Values estimated by a neural network for materials that may not exist.

crystal & method & interface dipole potential step ΔV [eV] \\
\hline
film of SrTiO₃(100) on RbNdSe₂(101̄1) & ML-r2SCAN+rVV10 & 0.86 \\
film of WC(101̄0) on Ge₂Sb₂Te₅(0001) & ML-r2SCAN+rVV10 & 0.92 \\
film of PbTi₃O₇(001) on SiO₂(101) (I4̄2d) & ML-r2SCAN+rVV10 & -3.32 \\
film of CaWO₄(001) on RbErS₂(101̄4) & ML-r2SCAN+rVV10 & 0.42 \\
film of ScPt₃(100) on Si₃Ge(210) [diamond structure (310)] & ML-r2SCAN+rVV10 & 0.20 \\
film of NiAs(101̄0) on hexagonal CdS(112̄0) & ML-r2SCAN+rVV10 & -0.01 \\
Pm-3m ScAl3(110) on P42/nmc ZrO2(100) & ML-r2SCAN+rVV10 & 1.06 \\
film of Ba₂ZrS₄(001) on NaF(100), coincidence cell 2 & ML-r2SCAN+rVV10 & 0.68 \\
film of Au(110) on MgH₂(110) & ML-r2SCAN+rVV10 & 0.94 \\
film of InSb(100) on BaF₂(111) & ML-r2SCAN+rVV10 & 1.06 \\
film of Bi₂Ir₂O₇(100) on MgSiAs₂(001) & ML-r2SCAN+rVV10 & -0.49 \\
Im-3m Na(110) on Fd-3m MgAl2O4(111) & ML-r2SCAN+rVV10 & 2.15 \\
film of AlInP₂(100) [zincblende (110)] on La₂Zr₂O₇(110) & ML-r2SCAN+rVV10 & 1.84 \\
film of NaTmS₂(0001) on CaMg₂Sb₂(0001) & ML-r2SCAN+rVV10 & -2.42 \\
film of MgF₂(110) on YCuS₂(100), coincidence cell 2 & ML-r2SCAN+rVV10 & -0.29 \\
P63mc ZnS(0001)A [4H polytype] on P4/nmm LaOF(100), fit 3 & ML-r2SCAN+rVV10 & 1.83 \\